Estimates, from a fitted model

Columns: ML-estimated thermal conductivity λ [W/(cm K)]; ML-estimated shear modulus [GPa]; ML-estimated average atomic volume [Å³]; ML-estimated elastic modulus [gigapascals]; ML-estimated modulus of compression [GPa]
Zn0.7Be0.3Se | 0.053 33.9 21 88 72
Mg2Ge0.5Si0.5 | 0.0409 47.4 22 107 54
KRb2BiCl6 | 0.0051 7.8 33 20.2 16
tetragonal F8K2ScYb [No. 88] | 0.0211 25.7 15.1 68 50
RbNaSe | 0.0127 11.2 31 28.3 21
NbH4O4F | 0.0153 21.2 9.9 53 32
Lu2Te2W2O13 | 0.0162 36.9 13.5 96 76
AgBSe2 | 0.0103 19.7 19.1 54 69
CuPSe2 | 0.0215 22.7 21 58 46
Mn2TlSn2SbAs4 | 0.0289 26.5 23 66 47
Ta2ZnS6 | 0.0350 23.6 21 58 43
Ca3Ni3As4 | 0.156 34.3 19.4 88 64
Ba0.04Pb0.96SO3 | 0.0108 20.2 15.0 49.4 42
Ho3Rh | 0.0182 15.5 26 43.1 59
orthorhombic Al5P3Se3 [No. 25] | 0.052 29.3 22 73 51
Ag1.8Tl0.2Se | 0.00194 13.2 22 35.5 54
CdAgP | 0.0164 30.3 19.3 81 79
Co1.3CuSn0.7S4 | 0.0229 37.1 17.4 96 90
B2Se3 | 0.087 12.1 22 29.6 18
KEr(WO4)2 | 0.0292 39.2 13.0 99 110
Cd0.8316Mn0.0084Be0.04Hg0.12O [F-43m] | 0.0276 33.5 13.7 89 140
CuSrSeO | 0.0198 27.1 19.2 70 60
CsMgAs | 0.0230 16.3 31 38.8 23
BiRb9S6 | 0.0057 8.4 35 21.6 19